Approximate values from a learned model for known or invented materials

ML-DFT-HSE06 predicts that a-Sb$_{31}$Ge$_{11}$Al$_{10}$Se$_{48}$ (remark: a learned potential made the glass) has a predicted gap without tail states of 1.76 eV. ML-DFT-HSE06 gives a-Ga$_{0.95}$Ba$_{0.05}$O$_{1.264}$N$_{0.14}$ (remark: a learned potential made the glass) a predicted energy gap including band tails of 3.64 eV.